ML estimates for materials that may not exist

We ran ML-r2SCAN+rVV10 on (OF2)(PF5) [C2/m] and found that its hole effective mass m_h* is 21 m_0. When AlH2SBr3 [P21] is calculated with ML-r2SCAN+rVV10, the hole effective mass m_h* is 4 m_0. We ran ML-r2SCAN, without spin-orbit coupling, averaged at 300 K, over all directions on Al4SiCN4 [R3m] and found that its direction-averaged hole mass is 1.5 m_0. We ran ML-r2SCAN+rVV10 on BeAsPF12 [C2/m] and found that its hole effective mass m_h* is 27 m_0. We ran ML-DFT-r2SCAN on Ba4LuPO8 [Cmmm] and found that its hole effective mass m_h* is 2.3 m_0. We ran ML-DFT-r2SCAN on Lu3Cd3As3W2O9 [R-3m] and found that its hole effective mass m_h* is 0.6 m_0. We ran ML-DFT-r2SCAN on Sr5Mo2N7 [P-1] and found that its hole effective mass m_h* is 9 m_0. When Gd2ZnCoO6 [Fm-3m] is calculated with ML-DFT-r2SCAN, the hole effective mass m_h* is 1.6 m_0. We ran ML-DFT-r2SCAN on Al2TeSe2 [P-4m2] and found that its hole effective mass m_h* is 1.0 m_0. We ran ML-DFT-r2SCAN on PbTbCuSe3 [Pnma] and found that its hole effective mass m_h* is 1.1 m_0. We ran ML-r2SCAN+rVV10 on Al2Sn3Te3S18 [C2] and found that its hole effective mass m_h* is 2.0 m_0. When SrTm2S4 [Pmmn] is calculated with ML-DFT-r2SCAN, the hole effective mass m_h* is 0.9 m_0. When C6H14N8O4 [P21] is calculated with ML-r2SCAN+rVV10, the hole effective mass m_h* is 8 m_0. When Rb2BaZrSe4 [P2/m] is calculated with ML-r2SCAN+rVV10, the hole effective mass m_h* is 0.7 m_0. We ran ML-DFT-r2SCAN on SrCaZr3PbO9 [P-1] and found that its hole effective mass m_h* is 2.0 m_0. We ran ML-DFT-r2SCAN on CaBiGaB2O7 [Cmm2] and found that its hole effective mass m_h* is 2.7 m_0.